Estimates, from a fitted model

ML-estimated C11 [GPa]
YbMn6NO25: 47
Zn0.8Ca0.2O: 170
Ga2IF2: 38
YZr: 100
InSbS4: 48
Zr0.9Hf0.1: 140
Ti5Pd3: 210
TiCu2: 190
hexagonal ErMnSb (P6_3mc, no. 186): 120
YbPb2: 70
Cs0.02Rb0.98LuSe2: 77
LuPO3: 200
GeAu: 120
LiHCl2: 26
tetragonal CdClH (P4/nmm, no. 129): 37
La2Yb3Ga2Ge3Pt5: 160
CsNiH3: 38
Sb0.784As0.016Os6.32W0.88: 514
Ni0.96Rh0.04: 260
MnGe2: 170
CuAl2S4: 120
GeC: 400
CrCoAg: 190
K7O3: 52